Surrogate-model predictions for known or invented materials.

Formula  Space group  System  Functional  Remark  Result
ZrSe$_3$  #11  (101) surface, from the bulk band edges  ML-r²SCAN+rVV10  -  ionization potential (IP) 5.35 eV
ZnCdS (Zn fraction 0.3125)–AlGaAs (Al fraction 0.5625) heterointerface, (001) orientation, at the in-plane lattice constant of GaAs  -  -  ML-HSE06+SOC  this method failed a lab check  valence band lineup (first layer measured from the second layer) -1.22 eV
YSc$_7$Si$_8$Te$_{28}$  #15  -  ML-G0W0 with spin-orbit coupling  -  estimated electronic band gap 1.45 eV
Ca$_2$VO$_4$Cl  #57  O vacancy migration, ion charge: -2, path: the easiest  ML-r²SCAN on a learned potential's paths  -  migration barrier 0.54 eV
cubic HoTl(111)/hexagonal cadmium sulfide (0001)A stack  -  -  ML-r²SCAN+rVV10  this method failed a lab check  ideal work of separation (W$_{sep}$) 1.92 J/m²
CaSmErPo$_2$Te$_2$  #6  -  ML-DFT (r2SCAN)  4f levels left out  estimated electronic band gap 1.05 eV
a-K$_{0.68}$Al$_{0.32}$O$_{0.445}$N$_{0.25}$  -  -  ML-r²SCAN+rVV10  a learned potential made the glass  ΔE$_f$ -1.71 eV atom⁻¹
Mg$_2$W$_3$O$_{10}$  #12  (001) surface  ML-r²SCAN+U  -  surface energy 0.90 J/m²
orthorhombic thallium iodide (001) deposited on cubic tin telluride (110)  -  -  ML-r²SCAN+rVV10 with HSE06 band edges  -  valence band lineup (film measured from the substrate) -1.63 eV
Cd$_7$Ga$_3$  #166  (0001) surface  ML-DFT (r2SCAN)  -  surface energy 0.38 J/m²
In$_{0.4375}$Ga$_{0.5625}$As$_{0.9375}$Sb$_{0.0625}$–indium arsenide heterointerface, (110) orientation, at the in-plane lattice constant of InP  -  -  ML-HSE06+SOC  this method failed a lab check  conduction band lineup (second layer measured from the first layer) -0.09 eV
bcc radium(110)/hexagonal Ti$_2$AlC(0001) stack  -  -  ML-r²SCAN+rVV10  this method failed a lab check  ideal work of separation (W$_{sep}$) 1.66 J/m²